Surrogate-model predictions

* P63/mmc Pm(0001) on P-6m2 GaSe(0001): ML-estimated r2SCAN+rVV10 (remark: this method failed a lab check: work of separation) work of separation 1.62 J/m2
* rhombohedral Zr3O(10-11) on top of body-centered cubic Li(110): ML-estimated r2SCAN+rVV10 work of separation 1.79 J/m2
* rhombohedral Ni3Se2(10-11) on top of tetragonal V3B2(100): ML-estimated r2SCAN+rVV10 work of separation 3.46 J/m2
* hexagonal MoN(10-10) on top of tetragonal Cu2HgGeS4(001): ML-estimated r2SCAN+rVV10 (remark: this method failed a lab check: work of separation) work of separation 1.4 J/m2
* hexagonal SrAgP(0001) on top of wurtzite-kesterite Ag2ZnSiS4(010): ML-estimated r2SCAN+rVV10 work of separation 0.81 J/m2
* P42/mnm IrO2(100) on R-3m PtCoO2(01-12): ML-estimated r2SCAN+rVV10 work of separation 1.99 J/m2
* cubic MgPd(111) on top of hexagonal Hf5Si3(0001): ML-estimated r2SCAN+rVV10 work of separation 4.14 J/m2
* Pm-3m TiRu(110) on Fm-3m Rb2PbCl6(110): ML-estimated r2SCAN+rVV10 (remark: this method failed a lab check: work of separation) work of separation 2.14 J/m2
* B2 ThTe(110) on top of cubic ScPt(110): ML-estimated r2SCAN+rVV10 work of separation 1.79 J/m2
* I4/mmm ZrAl3(001) on Fm-3m KBr(100): ML-estimated r2SCAN+rVV10 (remark: this method failed a lab check: work of separation) work of separation 0.27 J/m2
* P63mc CdS(10-10) on R-3m KErS2(0001): ML-estimated r2SCAN+rVV10 work of separation 0.43 J/m2
* body-centered cubic V(100) on top of orthorhombic Cr3C2(001): ML-estimated r2SCAN+rVV10 work of separation 4.89 J/m2